The following values are all machine-learning estimates of the named functional's results, rather than calculations or measurements. Some random noise has been added.

Q: What is the surrogate HSE06 neutral-state binding energy for the 1NN complex of a single Mo atom replacing Al with one La atom in place of a host Al atom in wurtzite AlN? A: 0.9 eV.
We consider a film of Au(001) on tugarinovite-type MoO2(010) with H at a dose of 5.6e14 cm^-2 at the interface (remark: this method has passed no lab check, and failed one on pairs that react), for which the surrogate r2SCAN+rVV10 relaxed work of separation (cost per unit area of detaching the film, with the impurity on the more favourable face) is 0.3 J/m2.
The surrogate HSE06 data give the defect binding energy (pair and separate parts all uncharged, positive means bound) for the Ag_i defect and the Cr interstitial on neighbouring sites in silicon as 0.3 eV.
Turning to a single Sb atom replacing Ti directly beside the S-on-O substitution in rutile TiO2 (remark: all defects neutral), the surrogate HSE06 pair binding energy amounts to 0.0 eV.
Surrogate r2SCAN puts the segregation energy (final minus initial energy as the dopant leaves the semiconductor interior for the best interface site) for the PdGa/Si(001) interface with Te on the Si sublattice (remark: an idealized interface) at -2.2 eV.
Here the interfacial work of separation for MoSi2(001) (molybdenum disilicide structure) coated with Al(001), with 1.3e15 atoms/cm² of C at the boundary (remark: this method has passed no lab check, and failed one on pairs that react) is given by surrogate r2SCAN+rVV10 as 1.5 J/m².
With exchange and correlation described by surrogate r2SCAN, the segregation energy for B at an interstitial site at the plane of contact between Sc3Si5 (AlB2 type with ordered vacancies) and SiGe(110) (remark: an idealized interface) is about -3.6 eV.
Based on surrogate r2SCAN, the best-site segregation energy (interface minus semiconductor interior) for Te at a site normally held by Si where IrO2 (rutile type) meets Si(111) (remark: an idealized interface) is estimated at about -3.72 eV.
The work of separation (relaxed separated slabs minus the joined interface, per unit area, with the impurity on its preferred side) that surrogate r2SCAN+rVV10 assigns to an overlayer of Cr(110) on Pd2Si(11-21) (Fe2P structure) with 12.2 C atoms per square nanometre at the buried interface (remark: this method has passed no lab check, and failed one on pairs that react) is 1.82 J/m².
The predicted neutral binding energy (referenced to the two isolated neutral defects, positive if pairing is favoured) for a pair of adjacent defects in SiGe comprising the C-on-Ge substitution and an extra Co atom between lattice sites, using surrogate HSE06, is 0.47 eV.
